Zn2SSe in P-6m2
functional: ML-r2SCAN+rVV10
κL (avg., isotopically pure, 300 K, r2SCAN-BTE): 17.2 W/(m K)

Ru(0001) on top of zinc-blende BN(110)
functional: ML-r2SCAN+rVV10 with HSE06 band edges
remark: this method failed a lab check
electron injection barrier: 3.12 eV